{"formula": "intermetallic Mn3RhPd2", "sg": "#12", "xc": "ML-r2SCAN", "predicted VBM–CBM gap [eV]": 0.00}
{"formula": "indium telluride (In3Te2)", "sg": "#164", "xc": "ML-r²SCAN+rVV10", "predicted VBM–CBM gap [eV]": 0.00}
{"formula": "BaH8CSe2N8", "sg": "#2", "xc": "ML-r²SCAN+rVV10", "predicted VBM–CBM gap [eV]": 3.04}
{"formula": "Ca2Fe3GdO8", "sg": "Cm", "xc": "ML-r²SCAN+U", "predicted VBM–CBM gap [eV]": 2.14}
{"formula": "intermetallic Au2FeIr3", "sg": "#65", "xc": "ML-r2SCAN", "predicted VBM–CBM gap [eV]": 0.00}
{"formula": "Y3CuZn2", "sg": "Cmmm", "xc": "ML-r2SCAN", "predicted VBM–CBM gap [eV]": 0.00}
{"formula": "strontium iron germanide (SrFe4Ge12)", "sg": "#11", "xc": "ML-r2SCAN", "predicted VBM–CBM gap [eV]": 0.00}
{"formula": "Ru2IrO7", "sg": "C2/c", "xc": "ML-PBEsol", "predicted VBM–CBM gap [eV]": 0.00}
{"formula": "intermetallic CaSnBi2", "sg": "#122", "xc": "ML-r²SCAN+rVV10", "predicted VBM–CBM gap [eV]": 0.00}
{"formula": "Sc2CrSeS3", "sg": "P31m", "xc": "ML-r2SCAN", "predicted VBM–CBM gap [eV]": 0.00}
{"formula": "BiTa2O6", "sg": "P42/mnm", "xc": "ML-r²SCAN+U", "predicted VBM–CBM gap [eV]": 0.00}
{"formula": "indium aluminum nitride (In15AlN16)", "sg": "#156", "xc": "ML-r²SCAN+rVV10", "predicted VBM–CBM gap [eV]": 0.16}
{"formula": "Sc5Ga2Cu6Pt4Au9", "sg": "P-62m", "xc": "ML-r2SCAN", "predicted VBM–CBM gap [eV]": 0.00}
{"formula": "I8 P3 Rb5 Ta2 Y6", "sg": "#64", "xc": "ML-r²SCAN+rVV10", "predicted VBM–CBM gap [eV]": 0.00}
{"formula": "thorium zirconium nitride (ThZr2N2)", "sg": "#166", "xc": "ML-r2SCAN", "predicted VBM–CBM gap [eV]": 0.00}
{"formula": "intermetallic BaMg9Al7Au3", "sg": "#147", "xc": "ML-r2SCAN", "predicted VBM–CBM gap [eV]": 0.00}
{"formula": "Au1 B2 Sc4 Si1", "sg": "#187", "xc": "ML-r2SCAN", "predicted VBM–CBM gap [eV]": 0.00}
{"formula": "Al6Cu5Cd2", "sg": "Pm", "xc": "ML-r2SCAN", "predicted VBM–CBM gap [eV]": 0.00}
{"formula": "intermetallic Y3Mg21Zn16Sn8", "sg": "#44", "xc": "ML-PBEsol", "predicted VBM–CBM gap [eV]": 0.00}
{"formula": "lithium palladium platinum oxide (LiPdPt2O6)", "sg": "#97", "xc": "ML-r2SCAN", "predicted VBM–CBM gap [eV]": 0.04}
{"formula": "Au6 Ga1 Pd3 Sb2", "sg": "#63", "xc": "ML-r2SCAN", "predicted VBM–CBM gap [eV]": 0.00}
{"formula": "LiSr3Ba3(BO3)3F4", "sg": "R3m", "xc": "ML-r2SCAN", "predicted VBM–CBM gap [eV]": 4.84}
{"formula": "Ca2 Mo6 Na1 Pt4 Sb2", "sg": "#139", "xc": "ML-r2SCAN", "predicted VBM–CBM gap [eV]": 0.00}
{"formula": "NaCa4MgAlN2", "sg": "P4/mmm", "xc": "ML-r2SCAN", "predicted VBM–CBM gap [eV]": 0.00}